Surrogate-model predictions for materials that may not exist (not first-principles results):

We ran ML-r2SCAN+rVV10 on amorphous Ni71Zr29 oxynitride with 55% N (remark: a learned potential made the glass) and found that its formation energy per atom is -1.25 eV atom⁻¹.
When amorphous C79B21 at 2.472 g/cm³ is calculated with ML-r2SCAN+rVV10 (remark: a learned potential made the glass), the formation energy per atom is 0.51 eV atom⁻¹.
When amorphous Fe–Zr–B (67 at.% Fe, 26 at.% Zr and 7 at.% B) is calculated with ML-r2SCAN (remark: a learned potential made the glass), the formation energy per atom is 0.03 eV atom⁻¹.
We ran ML-r2SCAN+rVV10 on amorphous Ga0.43Mg0.38Y0.19Ox (remark: a learned potential made the glass) and found that its formation energy per atom is -2.69 eV atom⁻¹.
When amorphous In0.55Hf0.16Zn0.16W0.13Ox is calculated with ML-r2SCAN+rVV10 (remark: a learned potential made the glass), the formation energy per atom is -2.19 eV atom⁻¹.
We ran ML-r2SCAN+rVV10 on amorphous SiTiOx (Si:Ti = 66:34) (remark: a learned potential made the glass) and found that its formation energy per atom is -3.05 eV atom⁻¹.
We ran ML-r2SCAN+rVV10 on amorphous Si71Al29 oxynitride with 35% N (remark: a learned potential made the glass) and found that its formation energy per atom is -2.27 eV atom⁻¹.
When amorphous silicon aluminum hafnium oxynitride (Si0.65Al0.25Hf0.1O0.75N0.75) is calculated with ML-r2SCAN+rVV10 (remark: a learned potential made the glass), the formation energy per atom is -2.08 eV atom⁻¹.
We ran ML-r2SCAN+rVV10 on amorphous La0.7Ga0.18Si0.12Ox (remark: a learned potential made the glass) and found that its formation energy per atom is -3.39 eV atom⁻¹.
When amorphous Sn0.52B0.29Ba0.19Ox is calculated with ML-r2SCAN+rVV10 (remark: a learned potential made the glass), the formation energy per atom is -2.19 eV atom⁻¹.
We ran ML-r2SCAN+rVV10 on amorphous Ti67Sb16Zr13Zn4 oxide (remark: a learned potential made the glass) and found that its formation energy per atom is -3.03 eV atom⁻¹.
When amorphous Cr81B19 oxynitride with 28% N is calculated with ML-r2SCAN+rVV10 (remark: a learned potential made the glass), the formation energy per atom is -1.87 eV atom⁻¹.
We ran ML-r2SCAN+rVV10 on amorphous Si65Ni35 oxynitride with 25% N (remark: a learned potential made the glass) and found that its formation energy per atom is -2.13 eV atom⁻¹.
When amorphous Ge–Si–Se–S (11 at.% Ge, 18 at.% Si, 50 at.% Se and 21 at.% S) is calculated with ML-r2SCAN+rVV10 (remark: a learned potential made the glass), the formation energy per atom is -0.33 eV atom⁻¹.
We ran ML-r2SCAN+rVV10 on amorphous Si80Zr14B6 oxide (remark: a learned potential made the glass) and found that its formation energy per atom is -3.02 eV atom⁻¹.
We ran ML-r2SCAN on amorphous La37Mg19Al19Zn25 (remark: a learned potential made the glass) and found that its formation energy per atom is -0.20 eV atom⁻¹.
We ran ML-r2SCAN+rVV10 on amorphous Ti0.65Hf0.18Al0.17Ox (remark: a learned potential made the glass) and found that its formation energy per atom is -3.37 eV atom⁻¹.
When amorphous B0.48Si0.27P0.25Ox is calculated with ML-r2SCAN+rVV10 (remark: a learned potential made the glass), the formation energy per atom is -2.56 eV atom⁻¹.
We ran ML-r2SCAN+rVV10 on amorphous silicon-carbon-nitrogen (53 at.% Si, 25 at.% C and 22 at.% N, mass density 2.489 g cm⁻³) (remark: a learned potential made the glass) and found that its formation energy per atom is -0.17 eV atom⁻¹.
When amorphous Zr0.5La0.37Al0.13Ox is calculated with ML-r2SCAN+rVV10 (remark: a learned potential made the glass), the formation energy per atom is -3.67 eV atom⁻¹.
When amorphous In–Ge–Te–S (29 at.% In, 5 at.% Ge, 43 at.% Te and 23 at.% S) is calculated with ML-r2SCAN+rVV10 (remark: a learned potential made the glass), the formation energy per atom is -0.31 eV atom⁻¹.
When amorphous silicon lanthanum aluminum oxynitride (Si0.81La0.14Al0.05O1.054N0.567) is calculated with ML-r2SCAN+rVV10 (remark: a learned potential made the glass), the formation energy per atom is -2.37 eV atom⁻¹.
We ran ML-r2SCAN+rVV10 on amorphous Al0.54Ge0.31W0.15Ox (remark: a learned potential made the glass) and found that its formation energy per atom is -2.51 eV atom⁻¹.
We ran ML-r2SCAN+rVV10 on amorphous In–Ti–Sb–Se (13 at.% In, 8 at.% Ti, 12 at.% Sb and 67 at.% Se) (remark: a learned potential made the glass) and found that its formation energy per atom is -0.44 eV atom⁻¹.
We ran ML-r2SCAN+rVV10 on amorphous silicon strontium oxynitride (Si0.87Sr0.13O0.592N0.852) (remark: a learned potential made the glass) and found that its formation energy per atom is -1.84 eV atom⁻¹.
When amorphous Zr–Ge (19 at.% Zr and 81 at.% Ge) is calculated with ML-r2SCAN (remark: a learned potential made the glass), the formation energy per atom is 0.02 eV atom⁻¹.
When amorphous Si0.54B0.28P0.18Ox is calculated with ML-r2SCAN+rVV10 (remark: a learned potential made the glass), the formation energy per atom is -2.71 eV atom⁻¹.
We ran ML-r2SCAN+rVV10 on amorphous Si0.37Ge0.33W0.3Ox (remark: a learned potential made the glass) and found that its formation energy per atom is -2.28 eV atom⁻¹.
We ran ML-r2SCAN on amorphous W–Co–B–C (44 at.% W, 39 at.% Co, 13 at.% B and 4 at.% C) (remark: a learned potential made the glass) and found that its formation energy per atom is 0.21 eV atom⁻¹.
We ran ML-r2SCAN on amorphous Ni57Ta40P3 (remark: a learned potential made the glass) and found that its formation energy per atom is -0.15 eV atom⁻¹.
We ran ML-r2SCAN+rVV10 on amorphous Hf50Co50 oxide (remark: a learned potential made the glass) and found that its formation energy per atom is -2.88 eV atom⁻¹.
We ran ML-r2SCAN+rVV10 on amorphous Sb36Al32Te13Se19 (remark: a learned potential made the glass) and found that its formation energy per atom is -0.35 eV atom⁻¹.